1. orthorhombic BaYPt2Sn4 in Amm2: ML-DFT-r2SCAN shear modulus G 29.7 GPa
2. monoclinic In15TaSe16S8 in Cm: ML-r²SCAN+rVV10 shear modulus G 8.7 GPa
3. monoclinic La3Zn2In4 in C2/m: ML-DFT-r2SCAN shear modulus G 39.1 GPa
4. cubic MgNbOsGa in F-43m: ML-DFT-r2SCAN shear modulus G 67 GPa
5. ZrTaRu4 in P-6m2: ML-DFT-r2SCAN shear modulus G 72 GPa
6. triclinic Mg2SiS2O6F8 in P1: ML-r²SCAN+rVV10 shear modulus G 22.3 GPa
7. tetragonal La2IrGa10 in I4/mmm: ML-DFT-r2SCAN shear modulus G 39.1 GPa
8. tetragonal YTa3Ag4 in P4/mmm: ML-DFT-r2SCAN shear modulus G 39.0 GPa
9. Zr6WBi in P4/nmm: ML-DFT-r2SCAN shear modulus G 37.9 GPa
10. andalusite-type Al2GeO5: ML-r²SCAN+U shear modulus G 80 GPa
11. orthorhombic Ra5TaN5 in Pbcm: ML-DFT-r2SCAN shear modulus G 20.4 GPa
12. rhombohedral Eu6Li3N5 in R-3: ML-DFT-r2SCAN shear modulus G 32.5 GPa
13. cubic Er4TiIr3Pt11 in Pm-3m: ML-DFT-r2SCAN shear modulus G 95 GPa
14. tetragonal Rh2NiGa in P4/mmm: ML-DFT-r2SCAN shear modulus G 91 GPa
15. orthorhombic ErHgIn2 in Cmcm: ML-r²SCAN+rVV10 shear modulus G 26.9 GPa
16. hexagonal perovskite Ba5Ta4O15: ML-DFT-r2SCAN shear modulus G 67 GPa